# Predictions of a model fitted to DFT for real and hypothetical materials (not first-principles results)

## DyTb2O4I (P4/mmm), (001) surface
ML-DFT-r2SCAN results
surface formation energy: 0.2 J m⁻²

## SrAl(BO3)F2 (#190), neutral V_B, boron chemical potential at its upper limit
ML-DFT-r2SCAN results
formation energy: 10.5 eV

## MnPt2Pd (#123)
ML-DFT-r2SCAN results
predicted E_g: 0.0 eV

## trigonal GeO2 (10-11) covered by tetragonal Mo2N (101)
ML-r²SCAN+rVV10 with HSE06 band edges results
remark: this method failed a lab check
n-type SBH: 0.5 eV

## amorphous Ga–Te–S (17 at.% Ga, 66 at.% Te and 17 at.% S)
ML-r²SCAN+rVV10 results
remark: a learned potential made the glass
modulus of elasticity: 23 GPa

## amorphous Al-Hf-O-N (cation ratio Al:Hf = 56:44, N/(N+O) = 0.3)
ML-r²SCAN with HSE06's shift results
remark: a learned potential made the glass; this method failed a lab check
predicted Tauc gap: 4.1 eV

## Na3VFe2Si6O6F12 (Cmcm), at 300 K
ML-r²SCAN+U results
lattice thermal conductivity κ_pure of isotopically pure material: 1.5 W m⁻¹ K⁻¹

## ZrNiPb (#216)
ML-DFT-HSE06 results
predicted E_g: 0.5 eV